These notes report only estimates from a machine-learned model of what the named methods would give, not calculations or measurements. Some random noise has been added.

For the solute segregation energy (energy with the dopant at its preferred interface site less that with it in the semiconductor) for the N_i defect at the TiO2/Ge(001) interface (remark: an idealized interface; a learned potential made the glass), the ML-r2SCAN value is -1.48 eV.
Here the segregation energy (best interface site versus semiconductor bulk, negative values favour pile-up) for one Au atom in an interstitial position at the plane of contact between ZrSi2 (C49) and Si(110) (remark: an idealized interface) is given by ML-r2SCAN as -2.8 eV.
As for Ta(110) in contact with Al2O3(11-20) (corundum type) across an interface containing N at 14.1 atoms per nm² (remark: not checked against measurements), the relaxed separation energy per unit area with ML-r2SCAN comes out at about 1.4 J m-2.
We consider the iron–bismuth complex (Fe_i–Bi_Ge) in zincblende Si0.5Ge0.5 (F-43m, chemically ordered alloy), for which the ML-HSE06 E_b (positive if bound) for neutral defects is 0.1 eV.
Applied to the complex formed when interstitial Na joins a complex of one vacancy and four Se on adjoining lattice sites in diamond-cubic Ge (#227), ML-HSE06 gives the trap binding energy (last interstitial only, all species neutral, positive if trapped) as 1.58 eV.
Using ML-HSE06, we find that the binding energy (positive if they attract) (between neutral defects) for antimony on the zinc site paired with tin on the zinc site in B4 ZnO is about 0.9 eV.
In the case of Os(0001) on B-type pentoxide-type Nb2O5(111) with 1.4e15 Cr atoms per square centimetre where the two meet (remark: not checked against measurements), the relaxed film-substrate work of separation from ML-r2SCAN is 2.8 J m-2.
Here the binding energy (positive if they attract) (between neutral defects) for W on Be's site next to interstitial Nb in wurtzite BeO (P63mc) is given by ML-HSE06 as 1.3 eV.
